Estimates from a network trained on simulations.

We ran ML-r2SCAN meta-GGA on ScRuPtSi [#216] and found that its transport spin polarization Pt is 61 %.
When K₂TiMnTe₄O₂ [#35] is calculated with ML-r2SCAN meta-GGA, the transport spin polarization Pt is -2 %.
We ran ML-r2SCAN meta-GGA on Th₃GaRu₂Pt [#147] and found that its transport spin polarization Pt is 0 %.
When Zr₃CoIr₂ [#123] is calculated with ML-r2SCAN meta-GGA, the transport spin polarization Pt is 14 %.
When Cr3Si2Se6 [C2/m] is calculated with ML-r2SCAN meta-GGA, the transport spin polarization Pt is 94 %.
We ran ML-r2SCAN meta-GGA on MoGe₄Ir [#156] and found that its transport spin polarization Pt is 6 %.
We ran ML-r2SCAN meta-GGA on SrFe3Sn4 [Pmmm] and found that its transport spin polarization Pt is 50 %.
When Zr₅V₄Bi₃S₆ [#119] is calculated with ML-r2SCAN meta-GGA, the transport spin polarization Pt is -9 %.